All values below are estimates from a machine-learned model of what the named method would give, not calculations or measurements. Some random noise has been added.

Result for the F_O substitutional defect and Li at an interstitial site side by side in rutile GeO2, estimated HSE06 level, binding energy (energy released when two neutral defects form a neutral pair): about 0.1 eV.
Estimated HSE06 neutral binding energy (referenced to the two isolated neutral defects, positive if pairing is favoured) for a single Al atom replacing Ge paired with a single B atom replacing Ge at nearest-neighbour distance in SiGe, ordered as zinc blende (the real alloy is random): about 0.1 eV.
For a single Hf interstitial and Sn occupying one Si site on neighbouring sites in SiGe, ordered as zinc blende (the real alloy is random), the estimated HSE06 association energy (energy released on pairing, with all species neutral) is 0.1 eV.
Here the binding energy (energy released when two neutral defects form a neutral pair) for the first-neighbour pair formed by substitutional Ge on the Zn site and vanadium at an interstitial site in wurtzite ZnO is given by estimated HSE06 as about 0.2 eV.
With exchange and correlation described by estimated r2SCAN+rVV10, the work of adhesion (energy per area to part the interface into relaxed surfaces, leaving the impurity where the energy is lower) for Hf-ended aluminium diboride-type HfB2(0001) covered first with 7.8 atoms of F per square nanometre and then with CuAu(101) (remark: this method has passed no lab check, and failed one on pairs that react) is 1.3 J/m².
For the vanadium interstitial at the boundary between Si(110) and a film of Al (remark: an idealized interface), estimated r2SCAN gives the interface segregation energy (lowest-energy interface site minus semiconductor bulk site) as -2.9 eV.
The table lists the estimated r2SCAN best-site segregation energy (interface minus semiconductor interior) for substitutional In on the Si site at the interface between CrGe and Si(111) (remark: an idealized interface) as about -1.03 eV.
In this work, the sequential binding energy (energy with which the preformed neutral cluster holds one further neutral interstitial) for one Ag atom in an interstitial position added to a vacancy whose nearest neighbours include two Al in germanium at the estimated HSE06 level is about 3.3 eV.
Our estimated r2SCAN estimate of the dopant segregation energy for one S atom in place of a host Si atom at the ZrGe2 (C49)/SiGe(110) interface (remark: an idealized interface) is -2.1 eV.
As for an interface between YSb and SiGe(110) containing the Al_Si substitutional defect (remark: an idealized interface), the bulk-to-interface transfer energy (dopant energy at the best interface site minus that in the semiconductor) with estimated r2SCAN comes out at -0.5 eV.
For the Ru_i defect attached to the Se4V cluster in Si, estimated HSE06 gives the attachment energy (one extra neutral interstitial joining a neutral cluster, positive if bound) as about 0.88 eV.
